# Estimates from a network trained on simulations for possibly hypothetical materials (not calculations)

[ML-r2SCAN+rVV10] InGaBS4 (P-1): K0 = 29.6 GPa
[ML-r2SCAN+rVV10 with HSE06 band edges] Li3P(0001)/TiO2(100) (P42/mnm) heterojunction: hole barrier from Li3P into TiO2 = 2.77 eV
[an ML model of the study of a defect (r2SCAN+rVV10, against HSE06's band edges, with one trapped carrier's self-interaction removed)] ZnCd3S4 (P-43m), P on S's site (remark: further charges may be stable): formation energy of the defect with the Fermi level at mid-gap, under growth conditions that favour it = 1.20 eV
[an ML model of a dielectric-dependent hybrid+SOC] BaZrO3/PbSnO3 heterostructure on SrHfO3(001) (remark: this method failed a lab check): electron barrier from BaZrO3 into PbSnO3 = -1.47 eV
[ML-r2SCAN+rVV10] Mo2Rh3Se (Pm): shear modulus of elasticity = 84 GPa
[an ML model of the study of adsorption in HSE06+D4 (starting from r2SCAN's structures)] TiMnGa4(100) (P4/mmm): HSE06-D4 adsorption energy of CH3 = 0.35 eV
[ML-HSE06] Ti3NiH6Cl2F9 (C2/c): predicted Eg = 2.23 eV
[an ML model of the study of adsorption in HSE06+D4 (starting from r2SCAN's structures)] chalcopyrite CdSiSb2(100): HSE06-D4 Ead of S = -1.34 eV
[ML-HSE06] Nd28Ga2Se41 (P-1) (remark: 4f levels left out): predicted Eg = 1.12 eV
[ML-r2SCAN] Bi3CNi8 (R3m): predicted Eg = 0.00 eV
[ML-HSE06] NiCrO4 (P3121): ion-clamped dielectric constant = 3.64
[ML-r2SCAN] Si25.7B5.5Ti3.1O65.8 glass (remark: a learned potential made the glass): static relative permittivity = 4.12
[ML-r2SCAN] Y3Zr26Pt3 (Amm2): formation energy = -0.19 eV atom⁻¹
[ML-r2SCAN+rVV10] La33.6Y6.4O60 glass (remark: a learned potential made the glass): energy of formation ΔEf = -3.67 eV atom⁻¹
[ML-r2SCAN+rVV10] Sr4As2O(001) with a Li2Se(110) overlayer (remark: this method failed a lab check): interfacial work of separation = 0.64 J m⁻²
[ML-r2SCAN] NbRh3 contact on GaP(001): interface energy = 0.29 J m⁻²